Calculated results with some random noise added

- alpha-quartz SiO2 [P3221], C on O's site next to Mg on Si's site: approximate DFT-HSE06 (remark: C_O–Mg_Si(+1) may not be converged) charge-state transition level (0/+) referenced to the VBM 4.22 eV
- c-Si, C–P complex (C_Si–P_Si): approximate DFT-HSE06 charge-state transition level (0/+) referenced to the VBM 0.44 eV